Rough figures, taken from calculations and perturbed at random

formula  space group  system  theory  remark  result
La2O3  P-3m1  diffusing Ta interstitials carrying total charge +2, hexagonal, unpaired electrons: 3  approximate r2SCAN  -  activation energy for migration (within the (0 0 1) plane) 1.76 eV
wurtzite AlN  P63mc  nearest-neighbour configuration of interstitial N and N at an interstitial site  approximate HSE06  the host may rearrange around N_i–N_i(-4); N_i–N_i(-4) may not be converged  CBM-referenced depth of ε(-2/-4) 0.57 eV
monoclinic Ga2O3  -  F_O-F_O complex  approximate HSE06  -  binding energy, neutral complex from neutral partners -0.24 eV
zinc-blende ZnSe  F-43m  V_Zn-V_Zn pair  approximate HSE06  v_Zn–v_Zn(0) can rearrange into a lower defect; the host may rearrange around v_Zn–v_Zn(0); v_Zn–v_Zn can rearrange into a lower defect  charge-conserving binding energy for v_Zn(0) + v_Zn(0) → v_Zn–v_Zn(0) 1.27 eV
monoclinic HfO2  -  H interstitial and Ba substituting for Hf on neighbouring sites  approximate HSE06  -  -1/-3 transition level relative to the CBM (downward) 0.87 eV
α-Al2O3  -  nearest-neighbour configuration of an empty Al lattice site and a single Si atom replacing Al  approximate HSE06  Si_Al–v_Al can rearrange into a lower defect  -1/-2 thermodynamic level (from VBM) 1.63 eV
rutile (TiO2)  -  F replacing an O atom next to a V_Ti vacancy  approximate HSE06  sensitive to the host's soft mode; F_O–v_Ti(+2) can rearrange into a lower defect; the host may rearrange around F_O–v_Ti(+2); a lower state of F_O–v_Ti(+2) may be missing; F_O–v_Ti can rearrange into a lower defect; the host may rearrange around v_Ti(0)  binding energy (attraction positive) for F_O(+1) + v_Ti(0) + h⁺ → F_O–v_Ti(+2) 0.43 eV
silicon  -  Te atom occupying a Si site paired with a Te atom occupying a Si site  approximate HSE06  -  +1/0 level, VBM-referenced 1.11 eV
InP  F-43m  Se migration by the vacancy mechanism, zinc-blende, on P's site, paired with a vacancy of P, charge +2  approximate r2SCAN  The guest and the vacancy have formal charges of one sign, so they may repel, and be kept together only by the definition  migration energy (in all three dimensions) 2.46 eV
SiGe  -  P_int, q = -1, ordered zinc-blende  approximate r2SCAN  -  activation energy for migration (in all three dimensions) 0.7 eV
4H-SiC  P63mc  boron atom occupying a silicon site paired with scandium replacing a silicon atom  approximate HSE06  -  complex binding energy for total charge 0 0.82 eV
germanium  -  single Sn atom replacing Ge with S on the Ge sublattice as its nearest neighbour  approximate HSE06  -  binding energy of the 0 complex 0.09 eV